Surrogate-model predictions

* SrN2O6(100) [Pa-3] grown on TmOI(001) [P4/nmm]: estimated r2SCAN+rVV10 work of separation 0.16 J/m²
* FePt(001) [P4/mmm] grown on CoB(210) [Pnma]: estimated r2SCAN+rVV10 work of separation 4.63 J/m²